Rough figures, taken from calculations and perturbed at random.

Checked the approximate HSE06 (−/2−) defect level above the top of the valence band for a Ga atom occupying a P lattice site (GaP) in zinc-blende InP and got about 1.03 eV.
Estimated (2+/+) defect level above the top of the valence band for the N-P pair (NC–PC) in C (Fd-3m) (approximate r²SCAN): about 1.0 eV.
Within approximate HSE06, the (0/−) defect level above the top of the valence band for the Zr-F pair (Zr_{Hf}–F_{i}) in monoclinic HfO2 (remark: the host may rearrange around Zr_Hf–F_i(0); Zr_Hf–F_i can rearrange into a lower defect) comes to 1.7 eV.
Using approximate HSE06, we find that the (2+/0) defect level above the top of the valence band for a S atom occupying an O lattice site (SO) in monoclinic HfO2 (P21/c) is about 2.33 eV.
Density functional theory with approximate PBE0 puts the (3−/4−) defect level above the top of the valence band for the C-vacancy pair (CN–VAl) in wurtzite AlN (P63mc) (remark: C_N–v_Al(-4) may not be converged; C_N–v_Al can rearrange into a lower defect) at 4.8 eV.
Next is the vacancy-H pair (V_{La}–H_{i}) in hexagonal La2O3 (remark: the host may rearrange around v_La–H_i(+1); the host may rearrange around v_La–H_i(0)), where approximate PBE0 puts the (+/0) defect level above the top of the valence band at 1.58 eV.
Note that the approximate PBE0 (0/−) defect level above the top of the valence band for Ga on Sn's site in rutile SnO2 (P42/mnm) is about 0.76 eV.
For the (0/−) defect level above the top of the valence band of the Li-H pair (Li_{Ga}–H_{i}) in beta-Ga2O3, approximate r²SCAN yields about 0.87 eV.
Evaluating the (2+/−) defect level above the top of the valence band for the C-Cd pair (CP–CdIn) in zinc-blende InP (F-43m) (remark: C_P–Cd_In(+2) can rearrange into a lower defect; the host may rearrange around C_P–Cd_In(+2); C_P–Cd_In can rearrange into a lower defect) with approximate r²SCAN gives about -0.23 eV.
The short answer is that the approximate r²SCAN (0/−) defect level above the top of the valence band for the Y-vacancy pair (YAl–VAl) in alpha-Al2O3 (R-3c) (remark: Y_Al–v_Al can rearrange into a lower defect) is 0.45 eV.
For the Si-Si pair (SiAl–SiAl) in α-Al2O3, we find the approximate PBE0 (2+/2−) defect level above the top of the valence band to be 6.7 eV.
The approximate HSE06 data give the (2+/+) defect level above the top of the valence band for the La-Ta pair (LaZr–TaZr) in monoclinic ZrO2 (remark: the host may rearrange around La_Zr–Ta_Zr(+2)) as about 0.06 eV.
What does approximate PBE0 give for the (4+/3+) defect level above the top of the valence band of the Ga-N pair (GaAl–NO) in corundum (Al2O3) (remark: Ga_Al–N_O(+4) may not be converged)? about 0.43 eV.
The (+/0) defect level above the top of the valence band for the N-Li pair (N_{O}–Li_{i}) in alpha-quartz SiO2, according to approximate PBE0, is about 3.03 eV.
The approximate HSE06 data give the (2+/+) defect level above the top of the valence band for a Mo atom occupying an In lattice site (MoIn) in bixbyite In2O3 as about 2.5 eV.
